Estimated by a model fitted to DFT

zinc-blende ZnS (F-43m), Si on Zn's site next to a vacancy of Zn; ML-predicted DFT-HSE06 (remark: shallow levels aren't counted); transition level above valence band (+2/0): 0.28 eV
hexagonal lanthanum(III) oxide, complex of a C substitutional on La and a C substitutional on La; estimated DFT-HSE06; binding energy (positive if they attract) (C_La(-3) + C_La(+1) → C_La–C_La(-2)): 2.67 eV
diamond cubic elemental silicon (Fd-3m, no. 227), complex of a substitutional Bi atom and Fe in an interstitial position; ML-predicted DFT-HSE06; binding energy (positive if they attract) (Bi_Si(+1) + Fe_i(+1) → Bi_Si–Fe_i(+2)): -0.37 eV
hafnium zirconate (HfZrO4) (Pc, no. 7), complex of a Cd substitutional on Zr and Mn in an interstitial position, ordered alloy; ML-DFT-HSE06; binding energy (positive if they attract) (Cd_Zr(-2) + Mn_i(0) → Cd_Zr–Mn_i(-2)): 0.49 eV
4H-carborundum, complex of a Te substitutional on Si and K in an interstitial position; surrogate DFT-HSE06; binding energy (positive if they attract) (between neutral defects): 0.51 eV
zinc blende gallium monoarsenide (F-43m, no. 216), complex of an Ag substitutional on Ga and an As antisite on the Ga site; estimated DFT-HSE06 (remark: shallow levels aren't counted); transition level above valence band (+1/0): 0.19 eV
hafnium dioxide (HfO2) (P2_1/c, no. 14), vacancy-mediated Re diffusion on the Hf sublattice, monoclinic, -1 charge state; ML-estimated DFT-r2SCAN; migration barrier: 3.54 eV
corundum (aluminium oxide), complex of a Ta substitutional on Al and a Ti substitutional on Al; ML-predicted DFT-HSE06; binding energy (positive if they attract) (Ta_Al(0) + Ti_Al(0) → Ta_Al–Ti_Al(0)): 1.16 eV
wurtzite AlN (P63mc), C on N's site next to interstitial Al; ML-estimated DFT-HSE06; binding energy (positive if they attract) (C_N(-1) + Al_i(+1) → C_N–Al_i(0)): 1.49 eV
hafnium(IV) silicate (HfSiO4) (I4_1/amd, no. 141), interstitial As (As_i) diffusion, zircon-type, +5 charge state; ML-predicted DFT-HSE06; migration barrier: 1.74 eV
β-Ga2O3 (C2/m), Mo on Ga's site next to Sb on Ga's site; ML-DFT-HSE06; binding energy (positive if they attract) (Mo_Ga(0) + Sb_Ga(+2) → Mo_Ga–Sb_Ga(+2)): 0.05 eV
zirconium oxide (ZrO2) (P4_2/nmc, no. 137), interstitial Pt (Pt_i) diffusion, tetragonal, neutral; ML-predicted DFT-HSE06; migration barrier: 1.43 eV
hexagonal boron nitride, complex of a Cl substitutional on N and a Re substitutional on B; estimated DFT-HSE06 (remark: shallow levels aren't counted); transition level above valence band (+4/+3): 0.56 eV
α-quartz silicon(IV) oxide, complex of an Al substitutional on Si and a Cd substitutional on Si; ML-estimated DFT-HSE06 (remark: shallow levels aren't counted); transition level above valence band (-2/-3): 4.52 eV
anatase titanium(IV) oxide (I4_1/amd, no. 141), complex of Li in an interstitial position and N in an interstitial position; surrogate DFT-HSE06; binding energy (positive if they attract) (between neutral defects): 1.41 eV
wurtzite gallium mononitride, complex of a Ge substitutional on Ga and a Hf substitutional on Ga; ML-DFT-HSE06 (remark: shallow levels aren't counted); transition level above valence band (+2/0): 3.19 eV